{"formula": "amorphous Zn-W-K-In-O (cation ratio Zn:W:K:In = 44:28:21:7)", "xc": "ML-r2SCAN+rVV10", "remark": "a learned potential made the glass", "Young's modulus [GPa]": 44.9}
{"formula": "Ti", "sg": "No. 191", "case": "isolated Sr impurity", "xc": "ML-r2SCAN", "dissolution energy from the elemental solute [eV]": 3.41}
{"formula": "amorphous Ti-In-O (cation ratio Ti:In = 72:28)", "xc": "ML-r2SCAN", "remark": "a learned potential made the glass", "static dielectric constant": 26.7}
{"formula": "Ac2PdSiO6", "sg": "P21/c", "case": "Si migration by the vacancy mechanism, charge: 2, path: the easiest", "xc": "ML-r2SCAN on a learned potential's paths", "diffusion barrier [eV]": 3.03}
{"formula": "Pm-3m SmRh(111) on P6_3/mmc LiO(0001)", "xc": "ML-r2SCAN+rVV10", "remark": "this method failed a lab check", "interfacial work of separation [J/m2]": 5.82}
{"formula": "amorphous 87SiO2–13TiO2 (mol%)", "xc": "ML-r2SCAN", "remark": "a learned potential made the glass", "formation energy E_f [eV/atom]": -2.94}
{"formula": "P6_3/mmc AgAlO2(10-10) with a Fm-3m Au(100) overlayer", "xc": "ML-r2SCAN+rVV10 with HSE06 band edges", "remark": "this method failed a lab check", "n-type SBH [eV]": 1.01}
{"formula": "Sr2Ge2Se5", "sg": "P21/c", "xc": "ML-r2SCAN+rVV10", "effective mass of electrons [m_0]": 0.59}
{"formula": "TiS2/monolayer GaTe", "xc": "ML-r2SCAN+rVV10 with HSE06 band edges", "remark": "this method failed a lab check", "n-type SBH [eV]": 1.81}
{"formula": "C4H8N10O6", "sg": "No. 2", "xc": "ML-r2SCAN", "optical permittivity ε_opt": 2.98}
{"formula": "rubidium silver sulfide (Rb2Ag4S3)", "sg": "No. 12", "case": "Sr-for-Ag substitution, Δμ at the growth limit of lowest defect ΔHf", "xc": "ML-r2SCAN with HSE06 band edges", "remark": "further charges may be stable", "formation energy with the Fermi level at midgap [eV]": 1.40}
{"formula": "C4H12Cl4BiP", "sg": "No. 28", "xc": "ML-r2SCAN+rVV10", "effective mass of electrons [m_0]": 1.45}
{"formula": "Hf4Mn3Sn2O18", "sg": "Pbcn", "case": "(011) surface", "xc": "ML-r2SCAN", "IP [eV]": 6.59}
{"formula": "titanium aluminum copper nitride (Ti13Al2Cu2N7)", "sg": "No. 115", "case": "(100) face", "xc": "ML-r2SCAN", "surface energy σ [J/m2]": 1.97}
{"formula": "lutetium scandium nitride (Lu3ScN4)", "sg": "No. 166", "xc": "ML-r2SCAN", "optical permittivity ε_opt": 10.0}
{"formula": "Pm-3m K3AuO(110) on Fd-3m LaPt2(111)", "xc": "ML-r2SCAN+rVV10", "remark": "this method failed a lab check", "interfacial work of separation [J/m2]": 1.67}